Machine-learning estimates, not calculations

| Compound | Functional | Remark | Work of separation W_sep [J/m^2] |
|---|---|---|---|
| Pm-3n Nb3Pt(111) on Fm-3m Cu(100) | ML-r2SCAN+rVV10 | - | 3.53 |
| film of TaSb2(10-1) [C2/m] on Hf(10-11) [P6_3/mmc] | ML-r2SCAN+rVV10 | - | 2.55 |
| film of NdHg(110) [Pm-3m] on FePt(001) [P4/mmm] | ML-r2SCAN+rVV10 | - | 3.32 |
| film of ZrB2(0001) [P6/mmm] on Mg(0001) [P6_3/mmc] | ML-r2SCAN+rVV10 | - | 4.09 |
| film of PdCu3(111) [Pm-3m] on ZrMo2(111) [Fd-3m] | ML-r2SCAN+rVV10 | - | 4.2 |
| film of Pt3Ge2(100) [Pnma] on Cu2CdSiTe4(110) [I-42m] | ML-r2SCAN+rVV10 | this method failed a lab check: work of separation | 1.67 |
| film of Mo3B2(110) [P4/mbm] on TiN(100) [Fm-3m] | ML-r2SCAN+rVV10 | - | 3.45 |
| film of RhSi(111) [P2_13] on Pt2B(0001) [P6_3/mmc] | ML-r2SCAN+rVV10 | - | 3.44 |
| film of Al(100) [Fm-3m] on Zr2Ni(110) [I4/mcm] | ML-r2SCAN+rVV10 | - | 3.24 |
| Pa-3 PdAs2(111) on P63/mmc Zr(0001) | ML-r2SCAN+rVV10 | - | 3.72 |
| film of Al4C3(0001) [R-3m] on Ba3P2O8(0001) [R-3m] | ML-r2SCAN+rVV10 | - | 0.41 |
| film of ZrTe3(10-1) [P2_1/m] on PdTe(10-10) [P6_3/mmc] | ML-r2SCAN+rVV10 | - | 0.58 |
| Fm-3m Mg2Ge(110) on Cmcm CaSO4(001) | ML-r2SCAN+rVV10 | - | 0.4 |
| film of Re(0001) [P6_3/mmc] on Nb(110) [Im-3m] | ML-r2SCAN+rVV10 | - | 5.2 |
| film of CoGe(100) [C2/m] on SiO2(10-10) [P3_221] | ML-r2SCAN+rVV10 | this method failed a lab check: work of separation | 1.66 |
| film of Co2Si(100) [Pnma] on YbIn(110) [Pm-3m] | ML-r2SCAN+rVV10 | - | 3.32 |